Pd4Ni5 [I4/mmm] was studied in ML-HSE06, where its predicted bandgap equals 0.00 eV.

AgInB2F8 [P-3] was studied in ML-HSE06, where its predicted bandgap equals 5.09 eV.

NbNiIr2 [P4/mmm] was studied in ML-r2SCAN, from the Fermi surface, where its average unscreened plasma frequency equals 4.37 eV.

Within ML-r2SCAN+rVV10, GeAsSbTe glass (atomic ratio Ge:As:Sb:Te = 32:25:11:32) (remark: a learned potential made the glass) is found to have a formation energy per atom of 0.08 eV atom⁻¹.

Within ML-GW (G0W0@r2SCAN), KLiN2O6 [P212121] is found to have a predicted bandgap of 8.11 eV.

Sr4Zn3CrIrPd3 [C2] was studied in ML-r2SCAN, where its ρ(300 K) equals 45.2 μΩ cm.

Within ML-r2SCAN+rVV10, Al–B–O–N glass (33.3 at.% Al, 9.4 at.% B, 43.5 at.% O and 13.7 at.% N) (remark: a learned potential made the glass) is found to have an E of 159 GPa.

Within ML-HSE06, a v_O center in V2ZrBaO8 [Pmn21] (remark: further charges may be stable) is found to have a transition level ε(+/0) measured from the VBM of 4.35 eV.

Within ML-r2SCAN with HSE06 band edges, MoRh3 on SiGe(110) (remark: this method failed a lab check) is found to have a barrier height Φ_Bn of 0.77 eV.

Within ML-r2SCAN+rVV10, MgAtCl [C2/m] is found to have an effective mass (holes) of 0.95 m₀.

Hg0.0625Cd0.5Mg0.4375S0.125Se0.75Te0.125/GaSb0.1875As0.8125, strained to Ge (110) was studied in ML-HSE06+SOC (remark: this method failed a lab check), where its conduction-band offset (GaAs0.8125Sb0.1875 minus Hg0.0625Cd0.5Mg0.4375S0.125Se0.75Te0.125) equals 0.27 eV.

A P_S center in AuAg3S2 [I4132] was studied in ML-DD-RSH-CAM (remark: further charges may be stable), where its transition level ε(+/0) measured from the VBM equals 0.15 eV.

The (33-1) surface of CuGaTeSe [Cc] (from the bulk band edges) was studied in ML-HSE06, where its valence band maximum below the vacuum level equals 5.33 eV.

Within ML-r2SCAN+U and HSE06, FeNiO5P [P21/c] is found to have an optical dielectric constant of 3.64.

Within ML-HSE06, a Dy_Li center in AlLiK2H6 [R-3m] (remark: further charges may be stable; 4f levels left out) is found to have a transition level ε(+/0) measured from the VBM of 2.91 eV.

a-SiO2 covered by RuSn was studied in ML-r2SCAN (remark: a learned potential made the glass), where its W_sep (unrelaxed) equals 0.04 J/m^2.

Within ML-r2SCAN, the (111) surface plane of Ru2YSi2N [I4/mmm] is found to have a surface energy σ of 1.85 J/m^2.

Within ML-HSE06, BaSnO2 [R3m] is found to have a ΔH_f of -1.94 eV atom⁻¹.

the R3m MoS2(0001)/I4/mcm SrS2(001) heterointerface was studied in ML-r2SCAN+rVV10 with HSE06 band edges, where its valence-band offset (MoS2 minus SrS2) equals 0.59 eV.

Within ML-r2SCAN+rVV10, the monolayer BiOBr/Ti(0001) interface is found to have a W_ad (unrelaxed) of 2.52 J/m^2.

Within ML-r2SCAN, In2ZrBa4O9 [C2/m] (at 300 K) is found to have an isotopically pure lattice thermal conductivity of 2.67 W/m-K.

Within ML-r2SCAN with HSE06 band edges, a H_i center in BaGeP2O8 [C2/c] (in the growth that favours it most) (remark: further charges may be stable) is found to have an energy of defect formation with the Fermi level at the gap centre of 1.17 eV.

amorphous N96La4 oxide was studied in ML-r2SCAN with HSE06's shift (remark: a learned potential made the glass; this method failed a lab check), where its predicted optical band gap (Tauc) equals 4.39 eV.

Within ML-r2SCAN, the (101) surface of Fe4Rh3Ir9 [P-42m] is found to have a surface energy σ of 2.69 J/m^2.

Within ML-r2SCAN+rVV10 with HSE06 band edges, Ni(001) on BaO(001) (rock salt structure) is found to have a barrier height Φ_Bn of 1.14 eV.

PdRb5P2 [P63/mmc] was studied in ML-r2SCAN+rVV10, where its bare plasma frequency ω_pl equals 1.09 eV.

InNiAc [C2/m] was studied in ML-LDA, where its shear elastic modulus equals 28.8 GPa.

Fm-3m CdO(100) contacted by P42/mnm IrO2(100) was studied in ML-r2SCAN+rVV10 with HSE06 band edges (remark: this method failed a lab check), where its barrier height Φ_Bn equals -0.81 eV.

Within ML-HSE06, ZnNiAs [P-42m] is found to have a predicted bandgap of 0.00 eV.

GaGeTeSe glass (atomic ratio Ga:Ge:Te:Se = 8:58:20:14) was studied in an ML model of a learned potential, where its ρ equals 5.00 g cm⁻³.

Si19.3Ti11.8Sc2.7O66.2 glass was studied in ML-r2SCAN+rVV10 (remark: a learned potential made the glass), where its E equals 71 GPa.

K3SeO4F [I4/mcm] was studied in ML-r2SCAN, where its optical dielectric constant equals 2.31.